Calculated results with some random noise added

1. o-HfO₂ (Pca2₁), pair made of an yttrium substitutional on hafnium and an aluminum substitutional on hafnium: approximate HSE06 hybrid DFT (remark: the host may rearrange around Al_Hf–Y_Hf(+2); the host may rearrange around Al_Hf–Y_Hf(+1)) trap level Et − Ev (2+/1+) -0.32 eV